Estimated by a model fitted to DFT

crystal  functional  remark  interfacial work of separation [J m⁻²]
P-3m1 Ba3MgNb2O9(0001) on Cmcm CsCuO(110)  surrogate r²SCAN+rVV10  -  1.03
Fm-3m La(100) on R-3c ZnCO3(10-14)  surrogate r²SCAN+rVV10  this method failed a lab check: work of separation  1.33
Fm-3m Co(110) on Cmcm ZrSi2(001)  surrogate r²SCAN+rVV10  -  4
orthorhombic TiSi(110)/ferroelectric orthorhombic ZrO<sub>2</sub>(110) stack  surrogate r²SCAN+rVV10  this method failed a lab check: work of separation  1.84
cubic Co<sub>2</sub>MnSi(110)/tetragonal SnO<sub>2</sub>(110) stack  surrogate r²SCAN+rVV10  this method failed a lab check: work of separation  1.69
hexagonal Hf<sub>5</sub>Si<sub>3</sub>(0001)/cubic GaAs(111)A stack  surrogate r²SCAN+rVV10  this method failed a lab check: work of separation  2.98
Sb<sub>2</sub>O<sub>3</sub>(100) with a CuPd(110) overlayer  surrogate r²SCAN+rVV10  this method failed a lab check: a work of adhesion's change between two substrates  0.75
Pm-3m CsHgF3(110) on P-3m1 Ho2O2Se(01-11)  surrogate r²SCAN+rVV10  -  1.16
rutile IrO<sub>2</sub>(100)/cubic Cu<sub>3</sub>TaSe<sub>4</sub>(110) stack  surrogate r²SCAN+rVV10  this method failed a lab check: work of separation  1.37
V-terminated VB<sub>2</sub>(0001) with an Al(001) overlayer  surrogate r²SCAN+rVV10  this method has passed no lab check, and failed one on pairs that react  4.35
trigonal TiS<sub>2</sub>(0001)/cubic SrCl<sub>2</sub>(111) stack  surrogate r²SCAN+rVV10  -  0.22
cubic PdCu<sub>3</sub>(100)/cubic Nb<sub>3</sub>Al<sub>2</sub>C(100) stack  surrogate r²SCAN+rVV10  -  3.83